Al<sub>9</sub>Ge<sub>2</sub>O<sub>19</sub>B (space group No. 8) by ML-r2SCAN shifted to the HSE06 gap => onset of direct absorption at 1 per μm 6.3 eV
BaSnF4 (space group P4/nmm) by ML-r2SCAN+rVV10 shifted to the HSE06 gap => onset of direct absorption at 1 per μm 4.6 eV
MnMgY<sub>2</sub>S<sub>6</sub> (space group No. 12) by ML-r2SCAN+U shifted to the HSE06 gap => onset of direct absorption at 1 per μm 1.4 eV
CuScHoYO<sub>4</sub> (space group No. 2) by ML-r2SCAN shifted to the HSE06 gap => onset of direct absorption at 1 per μm 3.0 eV